# Surrogate-model predictions for materials that may not exist (not simulated directly)

[ML-r2SCAN meta-GGA] RbH3P2O6 (P-1): electronic contribution to the dielectric constant = 2.3
[an ML model of a dielectric-dependent hybrid + spin-orbit coupling] AgNbO3/YInO3 on LaAl0.5Sc0.5O3(001) (remark: this method failed a lab check): conduction-band offset (second layer minus the first layer) = 2.1 eV
[ML-r²SCAN with hybrid band edges] amorphous TaSmO4 on 4H-SiC (remark: a learned potential made the glass; this method failed a lab check; 4f levels left out): CBO (barrier for electrons) = 0.3 eV
[ML-r2SCAN meta-GGA] WGa5YBa3O15 (Pc): hole eff. mass = 11 mₑ
[ML-r²SCAN with hybrid band edges] a-Ge0.9Al0.1O1.95/Si (remark: a learned potential made the glass; this method failed a lab check): CBO (barrier for electrons) = 0.7 eV
[ML-r²SCAN+rVV10] Pb(001)/Si3N4(0001) (α-silicon nitride type) (remark: this method failed a lab check): W_sep = 0.7 J m⁻²
[ML-r2SCAN meta-GGA] selenium(VI) oxide (Pnna): static dielectric constant κ = 7
[ML-HSE06 hybrid DFT] Na9O7P (I4/m): estimated band gap = 3.1 eV
[ML-r2SCAN meta-GGA] glassy Y2O3/Al2O3-doped SiO2 (13.9 mol% Y2O3 and 6.6 mol% Al2O3) (remark: a learned potential made the glass): estimated band gap Eg including band-tail states = 4.7 eV
[ML-r²SCAN+rVV10 with HSE06 band edges] Cu(111) on top of AlGaN2(010) [wurtzite (10-10)], lattice match 2 (remark: this method failed a lab check): barrier height ΦBn = 2.2 eV
[ML-r²SCAN+rVV10] Mg3Sb4S9 (C2/m): electron effective mass m* = 0.4 mₑ
[ML-r2SCAN meta-GGA] crystalline Pd3Mo on amorphous HfO2 (remark: a learned potential made the glass): unrelaxed work of separation = 1.9 J m⁻²